Every entry in this file is a machine-learned estimate of what the listed functional would return, not a calculated or measured result. Some random noise has been added.

We consider the Co(0001)-on-lithiophosphate-type Li3PO4(110) interface carrying 2.6e14 B atoms per square centimetre (remark: not checked against measurements), for which the ML-predicted r2SCAN interfacial work of separation (both surfaces relaxed, impurity retained by the one that binds it more strongly) is 1.04 J/m².
Property: relaxed work of separation; system: the Au(001)/TiSi(110) (FeB structure) junction incorporating Cl at 1.15 monolayer coverage (remark: this method has passed no lab check, and failed one on pairs that react); ML-predicted r2SCAN+rVV10 value: 0.6 J/m².
The table lists the ML-predicted r2SCAN+rVV10 relaxed work of separation (cost per unit area of detaching the film, with the impurity on the more favourable face) for Al3Sc(111)/TiSi2(010) (C49 structure) with O at a dose of 6.2e14 cm^-2 between film and substrate (remark: this method has passed no lab check, and failed one on pairs that react) as 1.6 J/m2.
We consider Tl(0001) on rock salt-type KBr(001) with 8.6e14 B atoms per square centimetre where the two meet (remark: this method failed a lab check: a work of adhesion's change between two substrates), for which the ML-predicted r2SCAN+rVV10 work of separation (relaxed, with the impurity staying on whichever surface gives the lower energy) is 0.4 J/m².
Note on ruthenium diboride-type RuB2(110) covered first with Cl at a coverage of 0.75 ML and then with Ir(001) (remark: not checked against measurements): work of separation with ML-predicted r2SCAN is 0.6 J/m2.
Note on a film of Re(0001) on rock salt-type TiC(110) with C at a dose of 1.4e15 cm^-2 at the interface (remark: not checked against measurements): relaxed interfacial work of separation with ML-predicted r2SCAN is 4.46 J/m².
The short answer is that the ML-predicted r2SCAN+rVV10 work of separation (relaxed, with the impurity staying on whichever surface gives the lower energy) for TiN(001) deposited over Al at a dose of 1.1e15 cm^-2 on CrB-type NbB(010) (remark: this method has passed no lab check, and failed one on pairs that react) is about 1.5 J/m².
The predicted relaxed work of separation (cost per unit area of detaching the film, with the impurity on the more favourable face) for In2O3(110) (bixbyite structure) covered first with 9.0 C atoms per square nanometre and then with Rh(001) (remark: not checked against measurements), using ML-predicted r2SCAN, is about 1.2 J/m2.
The ML-predicted r2SCAN+rVV10 functional places the work of separation (relaxed separated slabs minus the joined interface, per unit area, with the impurity on its preferred side) for the Cr(110)/VC(001) (rock salt structure) boundary decorated with 9.1e14 S atoms per square centimetre (remark: this method has passed no lab check, and failed one on pairs that react) at about 0.3 J/m2.
We consider an interface holding Cl at a dose of 1.0e15 cm^-2 between Ni(111) and Hf-ended orthorhombic perovskite-type SrHfO3(010) (remark: not checked against measurements), for which the ML-predicted r2SCAN interfacial work of separation (both surfaces relaxed, impurity retained by the one that binds it more strongly) is 0.2 J/m².
The impurity-modified work of separation obtained with ML-predicted r2SCAN for the Mo(110)/zircon-type ScPO4(100) junction incorporating a sheet density of 1.2e15 B atoms per cm² (remark: not checked against measurements) is 0.4 J/m².
If you need the work of adhesion (energy per area to part the interface into relaxed surfaces, leaving the impurity where the energy is lower) for Be(0001) deposited over 0.42 ML of Al on rutile-type MgF2(101) (remark: not checked against measurements), ML-predicted r2SCAN gives 0.13 J/m².
[ML-predicted r2SCAN+rVV10] The interfacial work of separation (both surfaces relaxed, impurity retained by the one that binds it more strongly) for Pt(001) on Pd-ended PdCoO2(0001) (delafossite structure) with a sheet density of 1.3e15 O atoms per cm² between them (remark: this method has passed no lab check, and failed one on pairs that react) is about 3.43 J/m².
Within ML-predicted r2SCAN, the relaxed work of separation for an overlayer of Ga(010) on NiSi2(110) (fluorite structure) with Si impurities at 7.8e14 cm⁻² at the buried interface (remark: not checked against measurements) comes to about 1.5 J/m2.
[ML-predicted r2SCAN] The interfacial work of separation for the Rh(111)/rhombohedral perovskite-type LaAlO3(10-14) boundary decorated with N impurities at 9.1e14 cm⁻² (remark: not checked against measurements) is 0.8 J/m2.
The ML-predicted r2SCAN+rVV10 value of the relaxed separation work for the interface between Cr(110) and VC(001) (rock salt structure) containing Cl at 2/3 monolayer coverage (remark: this method has passed no lab check, and failed one on pairs that react) is about 0.5 J/m².
The entry for a layer of Ti(0001) on a substrate of AlF3(01-12) (rhombohedral trifluoride structure) with N impurities at 1.2e15 cm⁻² sandwiched between them (remark: this method failed a lab check: a work of adhesion's change between two substrates) records the ML-predicted r2SCAN+rVV10 relaxed adhesion energy (work per area to split the interface, minimized over which surface keeps the impurity) as 1.1 J/m2.
